Approximate values from a learned model for possibly hypothetical materials (not simulated directly):

## AuAl2 on InAs(110)
ML-r²SCAN results
energy per unit interface area: 0.72 J/m²

## In3AsS2 (Immm)
ML-PBEsol results
bulk resistivity at room temperature: 20.3 μΩ·cm

## GaAs0.875Sb0.125/AlAs0.9375P0.0625 on Al0.5Ga0.5As(001)
ML-HSE06+SOC results
remark: this method failed a lab check
valence band offset Ev(GaAs0.875Sb0.125) − Ev(AlAs0.9375P0.0625): 0.84 eV

## In0.875Al0.125P0.9375Sb0.0625/Al0.75Ga0.25As0.5Sb0.5 heterostructure (substrate: AlAs0.4375Sb0.5625(001))
ML-HSE06+SOC results
remark: this method failed a lab check
conduction band offset Ec(Al0.75Ga0.25As0.5Sb0.5) − Ec(In0.875Al0.125P0.9375Sb0.0625): 0.61 eV

## LiGaSiSe4 (I-4)
ML-HSE06 results
estimated band gap: 3.45 eV

## Ge0.5Si0.5/Ge0.40625Si0.59375 heterostructure (substrate: Si0.75Ge0.25(110))
ML-HSE06+SOC results
remark: this method failed a lab check
valence band offset Ev(Si0.5Ge0.5) − Ev(Si0.59375Ge0.40625): 0.10 eV

## LaBi(100)/trigonal SiO2(01-11) interface
ML-r2SCAN+rVV10 with HSE06 band edges results
remark: this method failed a lab check
ΦBn: 3.04 eV

## NaLaCdSeO6 (Pc)
ML-HSEsol results
estimated band gap: 3.69 eV